BaMnP2O7 (space group P-1), neutral O vacancy, O-rich; ML-r²SCAN+U; defect formation energy 4.49 eV